# Values estimated by a neural network for real and hypothetical materials

Crystal & Symmetry & Functional & Maximum thickness-mode electromechanical coupling coefficient k_t² [%] \\
\hline
SnAl2Se & I-42d, No. 122 & ML-r2SCAN+rVV10 and r2SCAN & 0.65 \\